# Learned estimates of DFT results for materials that may not exist (not simulated directly)

compound; symmetry; system; functional; remark; result
Os₃Pt–a-Al₂O₃ interface, with 2 O/nm² at the interface; -; -; ML-r²SCAN; "a learned potential made the glass; this method failed a lab check"; effective gate work function φm,eff 5.15 eV
ZnCdSe (Zn fraction 0.125)–InAsP (P fraction 0.5) heterointerface on Hg₀.₃₁₂₅Cd₀.₆₈₇₅S(001); -; -; ML-HSE06 with spin–orbit coupling; this method failed a lab check; valence band offset of Zn₀.₁₂₅Cd₀.₈₇₅Se with respect to InAs₀.₅P₀.₅ -0.59 eV
ZrNiSeO₆; P3̄1c, #163; -; ML-r2SCAN+U; -; electron effective mass m* 0.84 mₑ
Al₂Ba₃Sb₄; C2/c, #15; V(Ba) migration, ion charge: 2, path: the easiest; ML-HSE06 on a learned potential's paths; -; migration energy barrier 0.89 eV
PaCeSr₂As₄; Cm, #8; -; ML-HSE; -; estimated VBM–CBM gap 0.97 eV
non-crystalline In₁₁Ga₆Ge₁₉Te₆₄ (at.%); -; -; ML-r2SCAN+rVV10; a learned potential made the glass; density ρ 5.54 g/cm^3
HgPbF₅; C2/c, #15; -; ML-r2SCAN+rVV10; -; electron effective mass m* 1.63 mₑ
Sn₆CaSrSe₄O₄; Pm, #6; -; ML-r2SCAN+rVV10; -; bulk elastic modulus 34.1 GPa
CrV₃Hf₂; R3̄m, #166; -; ML-r²SCAN; -; shear modulus of elasticity 32.1 GPa
Ca₂SrBa₉(111) slab; P4/mmm, #123; -; ML-r²SCAN; -; surface energy per unit area 0.34 J m-2
Ni₃La₄O₁₂(0001) slab; R3̄, #148; -; ML-r²SCAN; -; surface energy per unit area 0.99 J m-2
HS2IO8; P21/c; -; ML-r2SCAN+rVV10; -; estimated VBM–CBM gap 3.43 eV